| formula | theory | remark | predicted Tauc gap [eV] |
|---|---|---|---|
| a-Ge$_{0.07}$Te$_{0.09}$S$_{0.84}$ | ML-r²SCAN with HSE06's shift | a learned potential made the glass; this method failed a lab check | 1.82 |